Machine-learning estimates, not calculations

Cmcm ScGe(111) on Ibam SiS2(110) was studied in estimated r²SCAN+rVV10 (remark: this method failed a lab check: work of separation), where its W_sep equals 0.43 J/m^2.

Within estimated r²SCAN+rVV10, SiSe2(100) covered by Pt(100) (remark: this method failed a lab check: work of separation) is found to have a W_sep of 1.91 J/m^2.

KTbS2(10-14) covered by OsP2(101) was studied in estimated r²SCAN+rVV10, where its W_sep equals 0.94 J/m^2.

Within estimated r²SCAN+rVV10, Sr2NI(0001) covered by BeTe(111)B is found to have a W_sep of 0.17 J/m^2.

InOF(101) covered by BaSnO3(100) was studied in estimated r²SCAN+rVV10, where its W_sep equals 1.17 J/m^2.

Within estimated r²SCAN+rVV10, Fm-3m Cu(111) on P6/mmm TaB2(10-11) is found to have a W_sep of 3.19 J/m^2.

Within estimated r²SCAN+rVV10, PrCd(100) covered by ZrRu(110) is found to have a W_sep of 2.73 J/m^2.

LiI(111) covered by KCl(100) was studied in estimated r²SCAN+rVV10, where its W_sep equals 0.38 J/m^2.

Within estimated r²SCAN+rVV10, TiAl3(112) covered by TiO(001) is found to have a W_sep of 2.28 J/m^2.

Within estimated r²SCAN+rVV10, BaSnO3(100) covered by PdAs2(110) (remark: this method failed a lab check: work of separation) is found to have a W_sep of 0.98 J/m^2.

Within estimated r²SCAN+rVV10, Pd7Se2(100) covered by CoSi2(110) is found to have a W_sep of 3.13 J/m^2.

YSF(10-10) covered by LiZnP(110) was studied in estimated r²SCAN+rVV10, where its W_sep equals 0.77 J/m^2.

Within estimated r²SCAN+rVV10, CoPt(001) covered by ScB2(0001) is found to have a W_sep of 5.84 J/m^2.

In(110) covered by Ni3Si(100) was studied in estimated r²SCAN+rVV10, where its W_sep equals 3.32 J/m^2.

Within estimated r²SCAN+rVV10, Fm-3m YSe(100) on Fddd TiSi2(010) is found to have a W_sep of 1.53 J/m^2.

Within estimated r²SCAN+rVV10, Ir2Si(100) covered by PtIn2(111) is found to have a W_sep of 2.61 J/m^2.

Within estimated r²SCAN+rVV10, Ba2ZnBi2(011) covered by V(111) (remark: this method failed a lab check: work of separation) is found to have a W_sep of 1.92 J/m^2.

AlGaN2(010) [wurtzite (10-10)] covered by WTe2(001) was studied in estimated r²SCAN+rVV10 (remark: this method failed a lab check: work of separation), where its W_sep equals 0.44 J/m^2.

Within estimated r²SCAN+rVV10, CoSi2(110) covered by MnAl(201) is found to have a W_sep of 3.65 J/m^2.

Within estimated r²SCAN+rVV10, Ca(001)/MgWO4(010) (remark: this method failed a lab check: a work of adhesion's change between two substrates) is found to have a W_sep of 1.41 J/m^2.

Within estimated r²SCAN+rVV10, NiMnSb(111) covered by NiAl(110) is found to have a W_sep of 2.91 J/m^2.

WC(11-20) covered by Pd3S(001) was studied in estimated r²SCAN+rVV10, where its W_sep equals 3.4 J/m^2.

BeTe(100) covered by ScRh3(110) was studied in estimated r²SCAN+rVV10 (remark: this method failed a lab check: work of separation), where its W_sep equals 2.77 J/m^2.

Within estimated r²SCAN+rVV10, InP(111)A covered by Ta3AlC2(0001) (remark: this method failed a lab check: work of separation) is found to have a W_sep of 3.33 J/m^2.

Within estimated r²SCAN+rVV10, Rh(110) covered by ScNi2(100) is found to have a W_sep of 4.76 J/m^2.

Ag2F(10-10) covered by Pt2Si(100) was studied in estimated r²SCAN+rVV10, where its W_sep equals 1.84 J/m^2.

Fm-3m NiSi2(110) on Im-3m Mo(100) was studied in estimated r²SCAN+rVV10, where its W_sep equals 4.32 J/m^2.

SrCl2(110) covered by trigonal SiO2(01-11) was studied in estimated r²SCAN+rVV10, where its W_sep equals 1.08 J/m^2.

Within estimated r²SCAN+rVV10, TiIr3(110) covered by bcc W(100) is found to have a W_sep of 5.93 J/m^2.

V2MoO8(010) covered by FePt(100) was studied in estimated r²SCAN+rVV10 (remark: this method failed a lab check: work of separation), where its W_sep equals 2.7 J/m^2.

Within estimated r²SCAN+rVV10, BaSnO3(100) covered by CaF2(110) is found to have a W_sep of 0.89 J/m^2.

ZrB2(0001) covered by NbAs2(001) was studied in estimated r²SCAN+rVV10, where its W_sep equals 3.89 J/m^2.